Within ML-r²SCAN+rVV10, P-4m2 HgCdTe2(001) [zincblende (100)] on P42/nmc ZrO2(100) (remark: this method failed a lab check) is found to have a work per unit area to separate the interface into two free surfaces of 0.49 J/m².
tetragonal Zr2Ni(110) on a cubic YPd3(100) substrate was studied in ML-r²SCAN+rVV10 (remark: this method failed a lab check), where its work per unit area to separate the interface into two free surfaces equals 4.50 J/m².
orthorhombic Nb3B4(001) on a tetragonal NbAs(101) substrate was studied in ML-r²SCAN+rVV10 (remark: this method failed a lab check), where its work per unit area to separate the interface into two free surfaces equals 3.80 J/m².
orthorhombic CuSe2(010) on a monoclinic As2Te3(001) substrate was studied in ML-r²SCAN+rVV10 (remark: this method failed a lab check), where its work per unit area to separate the interface into two free surfaces equals 0.34 J/m².